Rough figures, taken from calculations and perturbed at random.

We report the approximate r²SCAN binding energy (positive if they attract) (Mg_Ga(-1) + Si_Ga(+1) → Mg_Ga–Si_Ga(0)) for a Mg–Si defect pair (MgGa–SiGa) in GaP as about 0.4 eV.
The short answer is that the approximate PBE0 binding energy (positive if they attract) (Hf_Ge(0) + H_i(+1) → Hf_Ge–H_i(+1)) for a Hf–H defect pair (Hf_Ge–H_i) in hexagonal GeO2 is about 0.86 eV.
The approximate HSE prediction for the binding energy (positive if they attract) (As_N(+1) + C_Ga(+2) + 2 h⁺ → As_N–C_Ga(+5)) of an As–C defect pair (AsN–CGa) in GaN (remark: As_N–C_Ga(+5) may not be converged; As_N–C_Ga can rearrange into a lower defect) is about 2.29 eV.
Approximate PBE0 puts the binding energy (positive if they attract) (F_O(+1) + F_O(+1) → F_O–F_O(+2)) for F on O's site next to F on O's site in rutile SnO2 (P42/mnm) at about -0.43 eV.
Within the approximate HSE approximation, the binding energy (positive if they attract) (Fermi level at the conduction band's bottom) for Be on Ga's site next to S on N's site in wurtzite GaN (P63mc) takes the value about 1.34 eV.
For a B–H defect pair (B_C–H_i) in diamond (C), the approximate r²SCAN binding energy (positive if they attract) (B_C(-1) + H_i(-1) → B_C–H_i(-2)) is -1.26 eV.
We consider a Ge–S defect pair (GeSi–SO) in α-quartz O2Si (No. 154), for which the approximate HSE binding energy (positive if they attract) (Fermi level at mid-gap) is about 0.90 eV.
The approximate PBE0 number for the binding energy (positive if they attract) (F_O(+1) + N_O(+1) → F_O–N_O(+2)) of a F–N defect pair (FO–NO) in hafnon (HfO4Si) is about 0.3 eV.
The approximate HSE functional places the binding energy (positive if they attract) (Fermi level at mid-gap) for a Cd–Ga defect pair (Cd_Ga–Ga_i) in GaN at 2.2 eV.
